SrCuScSeS2 (Cmcm, no. 63), (103)-oriented surface, from the bulk band edges | ML-DFT-r2SCAN | conduction band minimum below the vacuum level: 3.48 eV
Ba4OBr6 (P63mc) | ML-r²SCAN+rVV10 and r²SCAN | Fröhlich α (electrons): 2.67